Estimates for ideal, clean interfaces

compound	functional	remark	interface separation energy [J m-2]
hexagonal Hf(0001)/cubic YMg(100) stack	ML-r²SCAN+rVV10	-	2.6
cubic ZrW$_{2}$(110)/hexagonal Lu(0001) stack	ML-r²SCAN+rVV10	-	3.8
hexagonal TaSi$_{2}$(10$\bar{1}$0)/rhombohedral RbHoSe$_{2}$(10$\bar{1}$4) stack	ML-r²SCAN+rVV10	this method failed a lab check: work of separation	1.2
cubic LiF(100)/cubic PbSe(100) stack	ML-r²SCAN+rVV10	-	0.3
cubic CsBr(100)/cubic ZnGa$_{2}$O$_{4}$(100) stack	ML-r²SCAN+rVV10	-	0.9
cubic BeS(100)/tetragonal Ba$_{2}$ZrS$_{4}$(001) stack	ML-r²SCAN+rVV10	-	1.3
cubic Co$_{2}$FeSi(100)/tetragonal YSi$_{2}$(101) stack	ML-r²SCAN+rVV10	-	3.9
cubic RuTe$_{2}$(111)/hexagonal BeO(10$\bar{1}$0) stack	ML-r²SCAN+rVV10	-	0.4